# Neural-network predictions for real and hypothetical materials

Q: What does ML-r²SCAN give for the (301) face of monoclinic trizinc diborate?
A: The ionization potential is 6.7 eV.

Q: What does ML-r²SCAN give for the (110) face of cadmium carbodiimide (CdCN2) [I-42d] (from the bulk band edges)?
A: The ionization potential is 6.3 eV.

Q: What does ML-r²SCAN give for GaCrV2O6 [R3]?
A: The bulk modulus is 226 GPa.

Task: estimate the ML-r²SCAN result for the (001) surface of RbLiSb2O6 [Pmma].
Answer: surface energy 0.6 J/m²